Approximate values from a learned model (not first-principles results).

1. ScSb/Ge(110) Schottky contact: ML-r2SCAN with HSE06 band edges (remark: this method failed a lab check) n-type barrier height 0.49 eV
2. Ti₅Sb₃Se (space group #193): ML-r2SCAN+rVV10 enthalpy of formation -0.75 eV per atom